# Output of a DFT surrogate for materials that may not exist (not calculations)

* magnesium cadmium zinc selenide (MgCdZn2Se4) in I-42m: ML-r2SCAN ε_∞ 5.78
* Pb7Cr8PoO32 in P1: ML-r²SCAN and HSE06 ε_∞ 4.49
* potassium thallium strontium bromide (KTlSr2Br6) in R3: ML-HSE06 ε_∞ 2.91
* magnesium metasilicate in Ibam: ML-HSE06 ε_∞ 2.42
* K2Ge2Te3 in P213: ML-r²SCAN and r²SCAN+rVV10 ε_∞ 6.85
* potassium strontium gallium arsenide (KSrGaAs2) in F-43m: ML-HSEsol ε_∞ 8.2
* bismuth uranate in P21/c: ML-r2SCAN ε_∞ 5.22
* calcium metaborate in Pbcn: ML-HSE06 ε_∞ 2.63
* CsTiBO4 in F-43m: ML-HSE06 ε_∞ 3.14
* Y6CrSi2S14 in I4122: ML-HSE06 ε_∞ 6.20
* Na5Cd6Be4Al5S20 in I-4: ML-r2SCAN high-frequency dielectric constant ε_∞ (r2SCAN) 4.45
* Mo2TeS7 in P1: ML-r2SCAN high-frequency dielectric constant ε_∞ (r2SCAN) 8.1
* Cs5VS4F2 in Amm2: ML-r2SCAN high-frequency dielectric constant ε_∞ (r2SCAN) 3.14
* calcium molybdate in Pbcn: ML-r²SCANh ε_∞ 3.54
* Sr3MnSi2O8 in P-3m1: ML-r²SCAN+U and HSE06 ε_∞ 3.12
* Hg2SnSiAs4 in I-4: ML-r2SCAN high-frequency dielectric constant ε_∞ (r2SCAN) 18.3
* NaSn(SO4)F·2H2O in P21/m: ML-r²SCAN+U and HSE06 ε_∞ 2.57
* potassium lithium aluminum antimonide (K2LiAlSb2) in P1: ML-HSE06 ε_∞ 6.83
* Na5Nd4Si4O16Br in I-4: ML-HSE06 ε_∞ 2.96
* NaVO(AsO4) in Pmn21: ML-r²SCAN+U and HSE06 ε_∞ 3.47
* lanthanum aluminate in Pm-3m: ML-r2SCAN high-frequency dielectric constant ε_∞ (r2SCAN) 4.44
* LiCuVO4 in Imma: ML-r²SCAN and HSE06 ε_∞ 4.23
* rubidium iron selenide (Rb3Fe2Se4) in Pnma: ML-r2SCAN high-frequency dielectric constant ε_∞ (r2SCAN) 4.91
* Hf3ZnIn14Se26S2 in C2/c: ML-r2SCAN high-frequency dielectric constant ε_∞ (r2SCAN) 8.1